Surrogate-model predictions for possibly hypothetical materials (not simulated directly)

We ran ML-r2SCAN+U+rVV10 on MoCl2 (molybdenum(II) chloride) (P-3m1) (T = 300 K) and found that its percent 4-phonon contribution to τ⁻¹ of heat-carrying phonons is 10.